Estimated by a model fitted to DFT

At the estimated r2SCAN+rVV10 level, orthorhombic hafnium monosilicide (110) covered by orthorhombic ruthenium diboride (110) shows an ideal work of separation (W_sep) of 3.4 J/m2.
According to estimated r2SCAN+rVV10, Fm-3m Ac(111) on R-3m Bi(01-12) has an ideal work of separation (W_sep) of 1.8 J/m2.
At the estimated r2SCAN+rVV10 level, orthorhombic cadmium diphosphide (100) covered by monoclinic neodymium niobate (010) shows an ideal work of separation (W_sep) of 0.68 J/m2.
According to estimated r2SCAN+rVV10, tetragonal titanium diantimonide (101) covered by tetragonal Hf2Ge (211) has an ideal work of separation (W_sep) of 2.65 J/m2.
At the estimated r2SCAN+rVV10 level, P63mc ZnO(0001)A on P21/m V2O5(001) shows an ideal work of separation (W_sep) of 0.55 J/m2.
According to estimated r2SCAN+rVV10, cubic silicon (111) covered by hexagonal pentatitanium trisilicide (0001) (remark: this method failed a lab check: work of separation) has an ideal work of separation (W_sep) of 3.37 J/m2.
According to estimated r2SCAN+rVV10, hexagonal ruthenium (10-10) covered by hexagonal chromium antimonide (10-10) has an ideal work of separation (W_sep) of 3.66 J/m2.
According to estimated r2SCAN+rVV10, P63/mmc Hf2S(0001) on P42/mnm TiO2(110) (remark: this method failed a lab check: work of separation) has an ideal work of separation (W_sep) of 3.63 J/m2.
According to estimated r2SCAN+rVV10, tetragonal indium (101) covered by cubic HfMo2 (110) has an ideal work of separation (W_sep) of 3.11 J/m2.
According to estimated r2SCAN+rVV10, Cmcm TiSi2(010) on P42/mnm MoO2(001) has an ideal work of separation (W_sep) of 3.46 J/m2.
At the estimated r2SCAN+rVV10 level, monoclinic lanthanum disilicate (001) covered by cubic PdCu3 (111) (remark: this method failed a lab check: work of separation) shows an ideal work of separation (W_sep) of 1.04 J/m2.
According to estimated r2SCAN+rVV10, tetragonal titanium diantimonide (101) covered by tetragonal iron palladium (101) has an ideal work of separation (W_sep) of 2.44 J/m2.
According to estimated r2SCAN+rVV10, cubic potassium bromide (100) covered by cubic gallium nitride (110) has an ideal work of separation (W_sep) of 0.66 J/m2.
At the estimated r2SCAN+rVV10 level, hexagonal strontium (0001) covered by hexagonal Ti2GaN (0001) shows an ideal work of separation (W_sep) of 2.1 J/m2.
At the estimated r2SCAN+rVV10 level, tetragonal Cr5B3 (001) covered by cubic AuZn (111) shows an ideal work of separation (W_sep) of 3.55 J/m2.
At the estimated r2SCAN+rVV10 level, cubic K2Pt (110) covered by orthorhombic disilicon dinitride oxide (100) shows an ideal work of separation (W_sep) of 2.08 J/m2.